Estimates for ideal, clean interfaces

film of vanadium(100) on In₄Sn₃O₁₂(001) by ML-r²SCAN+rVV10 (remark: this method failed a lab check: work of separation) → separation work 3.9 J m-2
P-31m Ta2N(0001) on P-3m1 Mg3Sb2(0001) by ML-r²SCAN+rVV10 (remark: this method failed a lab check: work of separation) → separation work 2.3 J m-2
film of dihafnium sulfide (0001) on terbium nitride (100) by ML-r²SCAN+rVV10 (remark: this method failed a lab check: work of separation) → separation work 3.2 J m-2
film of Nb₂AlC(0001) on cadmium(0001) by ML-r²SCAN+rVV10 → separation work 3.4 J m-2
Fm-3m NbC(100) on P63/mmc Hf(10-11) by ML-r²SCAN+rVV10 → separation work 3.7 J m-2
film of niobium-germanium(111) on iron platinum (100) by ML-r²SCAN+rVV10 → separation work 4.8 J m-2
film of zirconium ditelluride (0001) on Zn₃Mo₂O₉(001) by ML-r²SCAN+rVV10 (remark: this method failed a lab check: work of separation) → separation work 0.2 J m-2
film of technetium(101̄0) on beryllium oxide (112̄0) by ML-r²SCAN+rVV10 (remark: this method failed a lab check: work of separation) → separation work 0.9 J m-2
Cmcm ZrGe2(001) on Fm-3m TiC(100) by ML-r²SCAN+rVV10 → separation work 2.2 J m-2
film of tetrapalladium sulfide (110) on iridium(100) by ML-r²SCAN+rVV10 → separation work 4.6 J m-2
film of cobalt monosilicide (110) on yttrium monosilicide (010) by ML-r²SCAN+rVV10 → separation work 2.6 J m-2
film of ScPt(110) on KDyS₂(101̄4) by ML-r²SCAN+rVV10 (remark: this method failed a lab check: work of separation) → separation work 1 J m-2